Compound, Space group, Case, Theory, Remark, Result
(101̄2)-oriented HfTiSi₃ surface, P6₃/mmc, -, ML-DFT (r2SCAN), -, surface energy 1.7 J/m^2
Ca6Sn2O, Fm-3m, interstitial Zn, "an ML model of the study of a defect (r2SCAN, against HSE06's band edges)", further charges may be stable, defect formation energy at mid-gap under the most favorable growth conditions 2.6 eV
amorphous Si67B33 oxynitride with 21% N, -, -, ML-DFT (r2SCAN), a learned potential made the glass, dielectric constant κ (static) 4.3
CrIrSn, Amm2, -, ML-r2SCAN+rVV10, -, heat of formation -0.1 eV atom⁻¹
SrV(BF₄)F₆, Pnma, -, ML-hybrid DFT (HSE06), -, predicted energy band gap 4.7 eV
La₈ZnCuTcAg₄, P4mm, -, ML-DFT (r2SCAN), -, heat of formation -0.2 eV atom⁻¹
RhAuGe2, R-3m, (11-26) surface, ML-DFT (r2SCAN), -, surface energy 0.9 J/m^2
BeCo on 3C-SiC(001), -, -, ML-DFT (r2SCAN), -, specific interface energy γ_i 1.5 J/m^2
Ge channel with an Er₂Zn₂O₅ dielectric, -, -, "ML-r2SCAN with hybrid band edges, after melting in r2SCAN", this method failed a lab check; 4f levels left out, conduction-edge offset (Er₂Zn₂O₅ relative to Ge) 1.5 eV
ScMg₈Ru₄, I4/mmm, -, ML-DFT (r2SCAN), -, predicted energy band gap 0.0 eV
KN2, C2/c, -, ML-DFT (r2SCAN), without LO-TO splitting, top zone-centre optical mode 1910 1/cm
Ba₃HoB₉O₁₈, P6₃/m, "neutral B vacancy, at the B-rich extreme", ML-DFT (r2SCAN), -, E_f 9.3 eV